Task: estimate the ML-r²SCANh result for orthorhombic K2HgSiTi4O12 (Immm, no. 71) (remark: without LO-TO splitting).
Answer: top optical phonon 1010 cm-1

Q: What does ML-r²SCAN+rVV10 give for orthorhombic Al(NO3)2F (Pmn2_1, no. 31) (remark: without LO-TO splitting)?
A: The top optical phonon is 1692 cm-1.

Task: estimate the ML-r2SCAN meta-GGA result for tetragonal Ba5B12Ir6 (P4mm, no. 99) (remark: without LO-TO splitting).
Answer: top optical phonon 1038 cm-1

Task: estimate the ML-r2SCAN meta-GGA result for tetragonal lanthanum oxytelluride (La2O2Te) (I4/mmm, no. 139) (remark: without LO-TO splitting).
Answer: top optical phonon 429 cm-1

Task: estimate the ML-r²SCAN+rVV10 result for monoclinic CsSc5SnTe4S5 (Cc, no. 9) (remark: without LO-TO splitting).
Answer: top optical phonon 340 cm-1

Q: What does ML-r2SCAN meta-GGA give for orthorhombic Ca3Pt (Pnma, no. 62) (remark: without LO-TO splitting)?
A: The top optical phonon is 216 cm-1.

Task: estimate the ML-r²SCAN+rVV10 result for monoclinic CdPS2Br (P2/m, no. 10) (remark: without LO-TO splitting).
Answer: top optical phonon 558 cm-1

Q: What does ML-r²SCAN+U give for monoclinic KV2O4 (C2/c, no. 15) (remark: without LO-TO splitting)?
A: The top optical phonon is 742 cm-1.

Task: estimate the ML-r²SCAN+rVV10 result for tetragonal Li(XeF2)2(PF6) (I4/mcm, no. 140) (remark: without LO-TO splitting).
Answer: top optical phonon 830 cm-1

Task: estimate the ML-r²SCAN+U result for orthorhombic Li2SnVO4 (Pcca, no. 54) (remark: without LO-TO splitting).
Answer: top optical phonon 665 cm-1

Task: estimate the ML-r2SCAN meta-GGA result for cubic Ni2VZr (Fm-3m, no. 225) (remark: without LO-TO splitting).
Answer: top optical phonon 224 cm-1

Q: What does ML-PBEsol+U give for orthorhombic CaFeF4 (Cmc2_1, no. 36) (remark: without LO-TO splitting)?
A: The top optical phonon is 479 cm-1.

Q: What does ML-r2SCAN meta-GGA give for trigonal LuMg2S3 (P-3m1, no. 164) (remark: without LO-TO splitting)?
A: The top optical phonon is 350 cm-1.

Q: What does ML-r²SCAN+rVV10 give for triclinic C22H18CuN2O18Yb2 (P-1, no. 2) (remark: without LO-TO splitting)?
A: The top optical phonon is 3725 cm-1.

Task: estimate the ML-r2SCAN meta-GGA result for WMnCoGa (F-43m) (remark: without LO-TO splitting).
Answer: top optical phonon 274 cm-1

Task: estimate the ML-HSE06 hybrid DFT result for rhombohedral Gd8Te9Mo3O48 (R3, no. 146) (remark: without LO-TO splitting).
Answer: top optical phonon 916 cm-1

Task: estimate the ML-r²SCAN+U+rVV10 result for Ba2Fe2AlF11 (P32) (remark: without LO-TO splitting).
Answer: top optical phonon 651 cm-1

Task: estimate the ML-r2SCAN meta-GGA result for SbAs5 (P21/m) (remark: without LO-TO splitting).
Answer: top optical phonon 261 cm-1

Task: estimate the ML-r2SCAN meta-GGA result for orthorhombic Ce3EuTa7O25 (Pmmn, no. 59) (remark: without LO-TO splitting).
Answer: top optical phonon 879 cm-1

Task: estimate the ML-r2SCAN meta-GGA result for orthorhombic ZnMg2WN4 (Pmn2_1, no. 31) (remark: without LO-TO splitting).
Answer: top optical phonon 899 cm-1

Q: What does ML-r²SCAN+rVV10 give for monoclinic Mg2GaAgSe2S2 (Cm, no. 8) (remark: without LO-TO splitting)?
A: The top optical phonon is 380 cm-1.

Q: What does ML-r2SCAN meta-GGA give for monoclinic V2Mo3Cr2 (C2/m, no. 12) (remark: without LO-TO splitting)?
A: The top optical phonon is 323 cm-1.

Task: estimate the ML-r2SCAN meta-GGA result for Ba3Y2O6 (I4/mmm) (remark: without LO-TO splitting).
Answer: top optical phonon 591 cm-1

Task: estimate the ML-r²SCAN+rVV10 result for trigonal NaMn(SCSr)3·3H2O (P-3, no. 147) (remark: without LO-TO splitting).
Answer: top optical phonon 3557 cm-1